Task: estimate the ML-r²SCAN+rVV10 with HSE06 band edges result for rhombohedral CdCN2(11-20) covered by orthorhombic Cu3Sn(100) (remark: this method failed a lab check).
Answer: n-type Schottky barrier height 2.2 eV

Task: estimate the ML-r²SCAN+rVV10 with HSE06 band edges result for perovskite KTaO3(100) covered by monoclinic MoO2(010) (remark: this method failed a lab check).
Answer: n-type Schottky barrier height 1.0 eV

Q: What does ML-r²SCAN+rVV10 with HSE06 band edges give for M'-type GdTaO4(11-1) covered by cubic TaN(100) (remark: this method failed a lab check; 4f levels left out)?
A: The n-type Schottky barrier height is 0.9 eV.

Task: estimate the ML-r²SCAN+rVV10 with HSE06 band edges result for monoclinic Pb2O3(100) covered by hexagonal WC(10-10) (remark: this method failed a lab check).
Answer: n-type Schottky barrier height 0.6 eV

Q: What does ML-r²SCAN+rVV10 with HSE06 band edges give for cubic ZnGa2O4(110) covered by cubic ZrN(100) (remark: this method failed a lab check)?
A: The n-type Schottky barrier height is 0.5 eV.

Q: What does ML-r²SCAN+rVV10 with HSE06 band edges give for orthorhombic SrBi2Ta2O9(110) covered by D0a Cu3Al(001) (remark: this method failed a lab check)?
A: The n-type Schottky barrier height is 0.3 eV.

Task: estimate the ML-r²SCAN+rVV10 with HSE06 band edges result for cubic SrO(100) covered by hexagonal Tc(0001) (remark: this method failed a lab check).
Answer: n-type Schottky barrier height 1.6 eV

Q: What does ML-r²SCAN+rVV10 with HSE06 band edges give for cubic KMgF3(100) covered by orthorhombic HfSi2(010) (remark: this method failed a lab check)?
A: The n-type Schottky barrier height is 2.8 eV.

Q: What does ML-r²SCAN+rVV10 with HSE06 band edges give for tetragonal ThOTe(001) covered by tetragonal TiAl3(112) (remark: this method failed a lab check)?
A: The n-type Schottky barrier height is -0.3 eV.

Task: estimate the ML-r²SCAN+rVV10 with HSE06 band edges result for tetragonal KGa3(112) covered by hexagonal TaB2(10-12) (remark: this method failed a lab check).
Answer: n-type Schottky barrier height 0.4 eV

Task: estimate the ML-r²SCAN+rVV10 with HSE06 band edges result for hexagonal Si3N4(10-10) covered by fcc Cu(111) (remark: this method failed a lab check).
Answer: n-type Schottky barrier height 4.0 eV

Q: What does ML-r²SCAN+rVV10 with HSE06 band edges give for hexagonal CdS(0001)A covered by CaF2-type NiSi2(111) (remark: this method failed a lab check)?
A: The n-type Schottky barrier height is 0.4 eV.